ML-r²SCAN+rVV10 gives a film of Ag(111) on ZrSi2(001) (remark: this method failed a lab check) an interfacial work of separation of 2.02 J/m2.
ML-r²SCAN+rVV10 predicts that a film of Cu(001) on LiTaO3(11−20) (remark: this method failed a lab check) has an interfacial work of separation of 1.14 J/m2.
ML-r²SCAN+rVV10 predicts that a film of Au(001) on AlN(10−10) (remark: this method failed a lab check) has an interfacial work of separation of 1.90 J/m2.
ML-r²SCAN+rVV10 gives Sb(0001) on W2C(101) (ζ-Fe2N structure) (remark: this method failed a lab check) an interfacial work of separation of 1.80 J/m2.
ML-r²SCAN+rVV10 predicts that Pd(111) on BeAl2O4(101) (olivine structure) (remark: this method failed a lab check) has an interfacial work of separation of 1.27 J/m2.
ML-r²SCAN+rVV10 predicts that Mg(0001) on Nb2C(0001) (anti-CdI2 structure) (remark: this method failed a lab check) has an interfacial work of separation of 2.78 J/m2.
ML-r²SCAN+rVV10 gives Tl(0001) on Si3N4(10−10) (β-silicon nitride structure) (remark: this method failed a lab check) an interfacial work of separation of 1.14 J/m2.
ML-r²SCAN+rVV10 gives a film of Sb(0001) on SrF2(110) (remark: this method failed a lab check) an interfacial work of separation of 0.23 J/m2.
ML-r²SCAN+rVV10 predicts that a film of Fe(110) on Cu2O(111) (remark: this method failed a lab check) has an interfacial work of separation of 2.88 J/m2.
ML-r²SCAN+rVV10 predicts that a film of Pt(111) on W2C(101) (remark: this method failed a lab check) has an interfacial work of separation of 4.42 J/m2.
ML-r²SCAN+rVV10 predicts that a film of Cd(0001) on BaO-ended BaTiO3(001) (remark: this method failed a lab check) has an interfacial work of separation of 0.51 J/m2.
ML-r²SCAN+rVV10 predicts that a film of Ta(110) on Mo-ended Mo3Si(001) (remark: this method failed a lab check) has an interfacial work of separation of 4.63 J/m2.
ML-r²SCAN+rVV10 gives a film of Os(0001) on Si-ended Mo3Si(110) (remark: this method failed a lab check) an interfacial work of separation of 4.56 J/m2.
ML-r²SCAN+rVV10 predicts that V(110) on Ga2O3(100) (β-gallia structure) (remark: this method failed a lab check) has an interfacial work of separation of 2.25 J/m2.
ML-r²SCAN+rVV10 gives Cu(001) on TiSi2(111) (C54 structure) (remark: this method failed a lab check) an interfacial work of separation of 2.86 J/m2.
ML-r²SCAN+rVV10 gives a film of Ni(001) on Ru-ended RuSi(111) (remark: this method failed a lab check) an interfacial work of separation of 4.10 J/m2.
ML-r²SCAN+rVV10 predicts that a film of Cd(0001) on ε-TaN-structured TaN(10−11) (remark: this method failed a lab check) has an interfacial work of separation of 1.62 J/m2.
ML-r²SCAN+rVV10 predicts that Bi(0001) on PdSi(011) (MnP structure) (remark: this method failed a lab check) has an interfacial work of separation of 0.92 J/m2.
ML-r²SCAN+rVV10 gives Y(0001) on BaF2(111) (fluorite structure) (remark: this method failed a lab check) an interfacial work of separation of 0.76 J/m2.
ML-r²SCAN+rVV10 predicts that a film of W(110) on rock salt-structured TaN(001) (remark: this method failed a lab check) has an interfacial work of separation of 3.99 J/m2.
ML-r²SCAN+rVV10 predicts that Ag(001) on Pt2Si(100) (ThH2 structure) (remark: this method failed a lab check) has an interfacial work of separation of 2.43 J/m2.
ML-r²SCAN+rVV10 gives CoAl(110) on CaO(001) (rock salt structure) (remark: this method failed a lab check) an interfacial work of separation of 0.88 J/m2.
ML-r²SCAN+rVV10 gives a film of Sn(100) on Zr-ended SrZrO3(010) (remark: this method failed a lab check) an interfacial work of separation of 0.67 J/m2.
ML-r²SCAN+rVV10 predicts that a film of Zr(0001) on Li2O(110) (remark: this method failed a lab check) has an interfacial work of separation of 1.73 J/m2.
ML-r²SCAN+rVV10 gives a film of In(101) on Ti-ended TiB2(0001) (remark: this method failed a lab check) an interfacial work of separation of 3.25 J/m2.
ML-r²SCAN+rVV10 gives Ni(111) on B-ended NbB2(0001) (aluminium diboride structure) (remark: this method failed a lab check) an interfacial work of separation of 4.50 J/m2.
ML-r²SCAN+rVV10 predicts that a film of AgMg(110) on AlF3(10−10) (remark: this method failed a lab check) has an interfacial work of separation of 0.55 J/m2.
ML-r²SCAN+rVV10 gives Cd(0001) on Pd2Si(10−11) (Fe2P structure) (remark: this method failed a lab check) an interfacial work of separation of 1.73 J/m2.
ML-r²SCAN+rVV10 gives a film of W(110) on IrO2(110) (remark: this method failed a lab check) an interfacial work of separation of 4.07 J/m2.
ML-r²SCAN+rVV10 gives a film of Sb(0001) on IrSi(011) (remark: this method failed a lab check) an interfacial work of separation of 1.11 J/m2.
ML-r²SCAN+rVV10 gives a film of Pb(001) on MgTiO3(0001) (remark: this method failed a lab check) an interfacial work of separation of 0.50 J/m2.
ML-r²SCAN+rVV10 gives a film of Au(111) on rutile-structured GeO2(110) (remark: this method failed a lab check) an interfacial work of separation of 0.73 J/m2.